## NZP-type RbTi₂P₃O₁₂
ML-r²SCAN + SOC results
conduction-band spin splitting: 0.0 meV

## C₆H₄SmN₂O₄S₃ (space group P2₁2₁2₁)
ML-r²SCAN + SOC results
conduction-band spin splitting: 0.2 meV

## N₃₇H₂₈O₄ (space group I4̄)
ML-r²SCAN + SOC results
conduction-band spin splitting: 0.0 meV

## Ta₂Ca₂O₇ (space group Cmc2₁)
ML-r²SCAN + SOC results
conduction-band spin splitting: 0.2 meV

## RbScP2Se6 (space group Pmma)
ML-r²SCAN + SOC results
conduction-band spin splitting: 0.0 meV

## NH4La(C2S4)2 (space group P21/c)
ML-r²SCAN + SOC results
conduction-band spin splitting: 0.0 meV

## Li₄H₈C₉N₃ (space group C2/m)
ML-r²SCAN + SOC results
conduction-band spin splitting: 0.0 meV

## YGdTl₂Se₄ (space group P2/m)
ML-r²SCAN + SOC results
conduction-band spin splitting: 0.0 meV

## K2AcScSe2S2 (space group P2/m)
ML-r²SCAN + SOC results
conduction-band spin splitting: 0.0 meV

## Sr2ZnCl6 (space group P21/c)
ML-r²SCAN + SOC results
conduction-band spin splitting: 0.0 meV

## HgAg₂GeSeS₃ (space group Cm)
ML-r²SCAN + SOC results
conduction-band spin splitting: 1.5 meV

## LaAgTe₂ (space group P2/m)
ML-r²SCAN + SOC results
conduction-band spin splitting: 0.0 meV

## C₁₅H₁₇F₂NO (space group P1̄)
ML-r²SCAN + SOC results
conduction-band spin splitting: 0.0 meV

## LiAl2Cd6CuTe10 (space group P-1)
ML-r²SCAN + SOC results
conduction-band spin splitting: 0.0 meV

## RbLu(SO4)2 (space group P-3)
ML-r²SCAN + SOC results
conduction-band spin splitting: 0.0 meV

## GaBa₃Sb₃ (space group Cmce)
ML-r²SCAN + SOC results
conduction-band spin splitting: 0.0 meV